Output of a DFT surrogate for possibly hypothetical materials

Ba₂P (Cmce, No. 64) by ML-r2SCAN+rVV10 -> ħω_p 1.36 eV
CuYGe (P6₃/mmc, No. 194) by ML-r2SCAN -> ħω_p 2.63 eV
VTi₁₈ZrO₂₅ (P3̄1m, No. 162) by ML-r2SCAN -> ħω_p 1.16 eV
Ca3Mg3CuPd8Rh9 (Pnma) by ML-r2SCAN -> ħω_p 3.23 eV
Ni₂W₃Ta₃ (R32, No. 155) by ML-r2SCAN -> ħω_p 2.93 eV
Pd₃S₄ (C2/m, No. 12) by ML-r2SCAN -> ħω_p 2.98 eV
Ga₂Ni₉Nb (P4/mmm, No. 123) by ML-r2SCAN -> ħω_p 2.30 eV
Ga₃Sr₂Si₄ (Cm, No. 8) by ML-r2SCAN -> ħω_p 3.85 eV